compound	space group	method	total (electronic + ionic) dielectric constant
ZnCa9O10	P-1	ML-r2SCAN+U, with HSE06's ε∞	20.4
Ge7Pb	P-43m, #215	ML-r2SCANh	21.3
U(PO4)F	P21/c	ML-r2SCAN and HSE06	10.9
Li4BaP2	R-3m	ML-r2SCAN	16.9
ZnCrAlTe2Se2	P1	ML-r2SCAN and r2SCAN+rVV10	12.0
Cs4OBr2	Cmmm	ML-r2SCAN+rVV10	7.3
C4H6AgN3O3S	P-1, #2	ML-r2SCAN and r2SCAN+rVV10	5.23
Si2MoO6	C2/c	ML-r2SCAN+U and HSE06	7.9
TiNbScO6	C2/m, #12	ML-r2SCAN, with HSE06's ε∞	39.7
MgMnO(PO4)	Cc, #9	ML-r2SCAN+U and HSE06	9.6
Ca3In2As4	C2/c, #15	ML-r2SCAN and r2SCAN+rVV10	21.4
PrBi2O4I	P4/mmm, #123	ML-r2SCAN	31.4
LiMnP2O7	P3221, #154	ML-r2SCAN+U, with HSE06's ε∞	7.8
SrIn2GeO6	Fdd2, #43	ML-PBEsol	12.2
CaSn(BO3)2	R-3, #148	ML-r2SCAN	8.5
Mg2Hg2Pd2Se5S	P21/c, #14	ML-r2SCAN and r2SCAN+rVV10	14.5
CoMnTeO6	P42nm, #102	ML-r2SCAN+U, with HSE06's ε∞	13.5
Cu2SiS3	Fdd2, #43	ML-r2SCAN and r2SCAN+rVV10	9.5
C14H13NO6Zn	P-1	ML-r2SCAN and r2SCAN+rVV10	4.41
InSc2AlO6	C2/c	ML-r2SCAN	13.3
Rb2SrPuO4	P2/m, #10	ML-r2SCAN+U and HSE06	13.1
CaAg(TeO3)2	C2/c, #15	ML-r2SCAN and HSE06	10.4
Mn3O2(PO4)2	P21/c, #14	ML-r2SCAN+U and HSE06	10.4
Na2CeF6	P321, #150	ML-r2SCAN	9.9